Compound & Space group & Functional & Highest polar longitudinal frequency [cm-1] \\
\hline
Ba$_2$CdAsN & P2$_1$/m, monoclinic & ML-r2SCAN and r2SCAN+rVV10 & 520 \\
C$_{15}$H$_9$BrN$_2$O & P$\bar{1}$, triclinic & ML-r2SCAN and r2SCAN+rVV10 & 3268 \\
TlSnF7 & P21 & ML-DFT-r2SCAN & 646 \\
Zn$_5$(AsO$_4$)$_3$Br & P6$_3$/m, hexagonal & ML-DFT-r2SCAN & 898 \\
(H3O)MgBr3 & Pnma & ML-r2SCAN and r2SCAN+rVV10 & 3661 \\
Al$_5$P$_3$S$_3$ & Pmm2, orthorhombic & ML-DFT-r2SCAN & 550 \\
Ca$_2$Al$_3$BrF$_{12}$ & R$\bar{3}$, rhombohedral & ML-DFT-r2SCAN & 732 \\
Mo$_2$OS$_3$ & P$\bar{6}$m2, hexagonal & ML-r2SCAN+rVV10 and r2SCAN & 617 \\
sodium magnesium oxide (Na$_2$MgO$_2$) & Cmc2$_1$, orthorhombic & ML-r2SCAN+U & 670 \\
Rb2KSbCl6 & Cm & ML-r2SCAN and r2SCAN+rVV10 & 281 \\
Na$_4$CrH$_4$S$_3$O$_{16}$ & P2$_1$, monoclinic & ML-DFT-r2SCAN & 3481 \\
C$_8$H$_4$Br$_6$ & C2/c, monoclinic & ML-r2SCAN+rVV10 and r2SCAN & 2920 \\
Zn2Sb2O7 & R3m & ML-DFT-r2SCAN & 821 \\
sodium platinum oxide (NaPt$_2$O$_3$) & R$\bar{3}$m, rhombohedral & ML-DFT-r2SCAN & 614 \\
lanthanum aluminum nitride (LaAl$_5$N$_6$) & C2/m, monoclinic & ML-DFT-r2SCAN & 893 \\
Sc$_4$O$_4$Se$_3$ & Amm2, orthorhombic & ML-DFT-r2SCAN & 641 \\